ML-r²SCAN gives glassy Si₀.₆₅Sc₀.₂₂Ta₀.₁₃O₁.₃N₀.₄₃ (remark: a learned potential made the glass) a form. energy of -2.54 eV atom⁻¹.